Surrogate-model predictions

According to ML-HSE06, Zn on C's site next to interstitial Cr in 3C-SiC (remark: shallow levels aren't counted) has a +1/0 level, VBM-referenced of 1.13 eV. According to surrogate HSE06, Ta on Hf's site next to interstitial Fe in monoclinic HfO2 (space group P21/c) has a binding energy of the pair in charge state +3 of -0.3 eV. According to ML-r2SCAN, interstitial As atoms carrying total charge +1 in ZrO2 (tetragonal) has an energy barrier for diffusion (excluding formation) of 1.36 eV.